Properties predicted by machine learning for possibly hypothetical materials:

Calculations on Y3Ga4Ni2 (space group C2/m) with ML-r2SCAN yield a bulk modulus B of 91 GPa.
Calculations on Cu3ZnAg2 (space group P-3m1) with ML-r2SCAN yield a bulk modulus B of 128 GPa.
Calculations on Mn3Sr3O5 (space group Pm) with ML-r2SCAN+rVV10 yield a bulk modulus B of 93 GPa.
Calculations on Ru4Si3 (space group I4/mmm) with ML-r2SCAN yield a bulk modulus B of 278 GPa.
With ML-r2SCAN, we obtain for LuAlB2O6 (space group Ibam) a bulk modulus B of 174 GPa.
Calculations on Zn3Co2Y (space group Imma) with ML-r2SCAN yield a bulk modulus B of 108 GPa.
With ML-r2SCAN, we obtain for NbBe2LiO4 (space group P63/mmc) a bulk modulus B of 191 GPa.
Calculations on RuSc3Si4 (space group C2/m) with ML-r2SCAN yield a bulk modulus B of 125 GPa.
With ML-r2SCAN, we obtain for IrZn8Mg6Sr3Ba (space group P2/m) a bulk modulus B of 40 GPa.
With ML-r2SCAN, we obtain for Y2MnCN2 (space group Immm) a bulk modulus B of 168 GPa.
With ML-r2SCAN, we obtain for Er7TiP14Ru14Rh (space group I4/mmm) a bulk modulus B of 186 GPa.
With ML-r2SCAN, we obtain for CrLaOS2 (space group Pnma) a bulk modulus B of 102 GPa.
Calculations on AgCuZrO5 (space group Immm) with ML-r2SCAN yield a bulk modulus B of 144 GPa.
With ML-r2SCAN+D4, we obtain for V3TlTi4Se2S3 (space group P21/m) a bulk modulus B of 78 GPa.
With ML-r2SCAN+rVV10, we obtain for SnCs4O4 (space group P21/c) a bulk modulus B of 31 GPa.
Calculations on Cr3Rh4Ge (space group I4/mmm) with ML-r2SCAN yield a bulk modulus B of 201 GPa.
Calculations on Zn3Si4Pt2Pb3O18 (space group P1) with ML-r2SCAN yield a bulk modulus B of 79 GPa.
With ML-r2SCAN, we obtain for TiZrN3 (space group C2/m) a bulk modulus B of 192 GPa.
With ML-r2SCAN+rVV10, we obtain for CsRbS2H2 (space group I4/m) a bulk modulus B of 17 GPa.
Calculations on Ga2ZnBa (space group P21/m) with ML-r2SCAN yield a bulk modulus B of 46 GPa.
With ML-r2SCAN, we obtain for Ni2MgGe4 (space group R-3m) a bulk modulus B of 104 GPa.
With ML-r2SCAN, we obtain for GaBeBO4 (space group P21) a bulk modulus B of 184 GPa.
Calculations on Ga2LaN3 (space group Imm2) with ML-r2SCAN yield a bulk modulus B of 148 GPa.
Calculations on Sc2Mn5Si (space group I4/mmm) with ML-r2SCAN yield a bulk modulus B of 76 GPa.